Output of a DFT surrogate for known or invented materials (not calculations):

When the point defect N_B in monoclinic Li5BN4 [Pc] is calculated with ML-HSE06 (remark: further charges may be stable), the transition level above valence band (+1/0) is 0.93 eV. We ran ML-HSE06 on the point defect S_Rh in monoclinic RbRh5S8 [C2/m] (remark: further charges may be stable) and found that its transition level above valence band (+1/0) is 0.60 eV. When the point defect La_Sr in monoclinic Ba3Sr3Cu4Ir2S9 [C2] is calculated with ML-r2SCAN with HSE06 band edges (remark: further charges may be stable), the transition level above valence band (+1/0) is 1.48 eV. When Al on Be's site in BeSnP2 [I-42d] is calculated with ML-HSE06 (remark: further charges may be stable), the transition level above valence band (+1/0) is 1.61 eV. When the point defect H_i in orthorhombic RhSbS3 [Pnma] is calculated with ML-DD-RSH-CAM (remark: further charges may be stable), the transition level above valence band (+1/0) is 1.06 eV. When the point defect V_P in monoclinic ordered Cd0.125Zn0.875P2 [Pc] is calculated with ML-HSE06 (remark: further charges may be stable), the transition level above valence band (+1/0) is 1.01 eV. We ran ML-DD-RSH-CAM on the point defect V_Mg in orthorhombic Mg2Ga4Si5O18 [Cccm] (remark: further charges may be stable) and found that its transition level above valence band (+1/0) is 2.21 eV. When O vacancy in La2O2Po [I4/mmm] is calculated with ML-DD-RSH-CAM (remark: further charges may be stable), the transition level above valence band (+1/0) is 1.71 eV. When the point defect In_Ag in monoclinic AgInSSe [Cc] is calculated with ML-HSE06 (remark: further charges may be stable), the transition level above valence band (+1/0) is 1.18 eV. We ran ML-HSE06 on the point defect As_Ge in orthorhombic Ag2GeO3 [P212121] (remark: further charges may be stable) and found that its transition level above valence band (+1/0) is 1.26 eV. We ran ML-HSE06 on a vanadium dopant on a Ga site in cubic ordered Ga0.25Al0.75P [P-43m] (remark: further charges may be stable) and found that its transition level above valence band (+1/0) is 0.01 eV. We ran ML-DD-RSH-CAM on the point defect Tm_Cd in cubic CdS [Fm-3m] (remark: further charges may be stable; 4f levels left out) and found that its transition level above valence band (+1/0) is 1.51 eV. When Zr on Sc's site in Ni2Sc2O7 [Fd-3m] is calculated with ML-r2SCAN with HSE06 band edges (remark: further charges may be stable), the transition level above valence band (+1/0) is 1.87 eV. When interstitial W in SnWO4 [I41/amd] is calculated with ML-HSE06 (remark: further charges may be stable), the transition level above valence band (+1/0) is 2.26 eV. When the point defect Pm_Ba in monoclinic Ba3SnSi2O9 [P21/c] is calculated with ML-r2SCAN with HSE06 band edges (remark: further charges may be stable; 4f levels left out), the transition level above valence band (+1/0) is 4.60 eV. We ran ML-r2SCAN with HSE06 band edges on O vacancy in BaGeO3 [I4/mcm] (remark: further charges may be stable) and found that its transition level above valence band (+1/0) is 2.39 eV. When the point defect W_Ta in orthorhombic BiTaO4 is calculated with ML-HSE06 (remark: further charges may be stable), the transition level above valence band (+1/0) is 3.52 eV. We ran ML-HSE06 on the point defect V_As in tetragonal Zn2SnSiAs4 [I-4] (remark: further charges may be stable) and found that its transition level above valence band (+1/0) is 0.56 eV. We ran ML-r2SCAN+rVV10 with HSE06 band edges on the point defect Al_Mg in trigonal BaMg2As2 [P-3m1] (remark: further charges may be stable) and found that its transition level above valence band (+1/0) is 1.66 eV. When La on Ba's site in BaZnAsF [P4/nmm] is calculated with ML-HSE06 (remark: further charges may be stable), the transition level above valence band (+1/0) is 1.06 eV. When the point defect Cr_Zn in wurtzite-derived Zn3WN4 is calculated with ML-HSE06 (remark: further charges may be stable), the transition level above valence band (+1/0) is 1.93 eV. We ran ML-r2SCAN with HSE06 band edges on the point defect Bi_Pb in orthorhombic Pb5ZrTi4O15 [Cmm2] (remark: further charges may be stable) and found that its transition level above valence band (+1/0) is 2.99 eV. When the point defect O_i in orthorhombic BaHf2O5 [Cmcm] is calculated with ML-HSE06 (remark: further charges may be stable), the transition level above valence band (+1/0) is 0.76 eV. We ran ML-HSE06 on the point defect Sr_i in tetragonal Sr2ZnN2 [I4/mmm] (remark: further charges may be stable) and found that its transition level above valence band (+1/0) is 1.55 eV. We ran ML-r2SCAN with HSE06 band edges on the point defect Hf_Ga in tetragonal MgGa2HfN4 [I-42m] (remark: further charges may be stable) and found that its transition level above valence band (+1/0) is 3.54 eV. We ran ML-r2SCAN+rVV10 with HSE06 band edges on the point defect Y_Au in hexagonal K5AuP2 [P63/mmc] (remark: further charges may be stable) and found that its transition level above valence band (+1/0) is 0.71 eV. When the point defect Al_Zn in orthorhombic CdZn4Te4Se [Imm2] is calculated with ML-HSE06 (remark: further charges may be stable), the transition level above valence band (+1/0) is 2.02 eV. We ran ML-DD-RSH-CAM on the point defect Nb_Zr in triclinic SrZr(PO4)2 [P-1] (remark: further charges may be stable) and found that its transition level above valence band (+1/0) is 4.14 eV. We ran ML-HSE06 on the point defect Lu_i in orthorhombic Lu3AlO6 [Cmc21] (remark: further charges may be stable) and found that its transition level above valence band (+1/0) is 5.44 eV. When the point defect Ge_Na in monoclinic Na2MnGe2S6 [Cc] is calculated with ML-r2SCAN+rVV10 with HSE06 band edges (remark: further charges may be stable), the transition level above valence band (+1/0) is 1.73 eV. When the point defect F_S in trigonal Si7IrS16 [P31] is calculated with ML-DD-RSH-CAM (remark: further charges may be stable), the transition level above valence band (+1/0) is 1.28 eV. When the point defect Li_Zn in monoclinic ordered Hg0.5Zn0.5Se [C2/c] is calculated with ML-HSE06 (remark: further charges may be stable), the transition level above valence band (+1/0) is 0.14 eV.